| formula | symmetry | functional | 12 component of the elastic stiffness tensor in Voigt notation [GPa] |
|---|---|---|---|
| trigonal Ca2AcZnO6 | No. 164 | ML-r²SCAN | 93 |
| Ba2Ag3Mg5 | P-4m2 | ML-r²SCAN | 24 |
| orthorhombic Ca3Al15Ag10Au20 | No. 65 | ML-r²SCAN | 86 |
| rhombohedral YSr3Pt4 | No. 166 | ML-r²SCAN | 53 |
| tetragonal LuNZn5 | No. 123 | ML-r²SCAN | 51 |
| orthorhombic strontium tetraborate (SrB4O7) | No. 31 | ML-r²SCAN | 77 |
| tetragonal Os2Al2Si | No. 123 | ML-r²SCAN | 155 |
| Ca2SmCu2AlO7 | Ima2 | ML-r²SCAN | 84 |
| orthorhombic BaPt2Sn5 | No. 71 | ML-r²SCAN | 53 |
| tetragonal Sr5Sn3F | No. 140 | ML-r²SCAN | 17 |
| Sc3BiO | P4/mmm | ML-r²SCAN | 71 |
| tetragonal HfZn | No. 123 | ML-r²SCAN | 89 |
| trigonal Ni2Cr2Ge2O9 | No. 165 | ML-r2SCAN+rVV10 | 157 |
| orthorhombic SrBa2In4 | No. 71 | ML-r²SCAN | 18 |
| orthorhombic Sr3SeO6 | No. 36 | ML-r²SCAN | 43 |
| Zr2Co2Sn2IrRh | P4/mmm | ML-r²SCAN | 106 |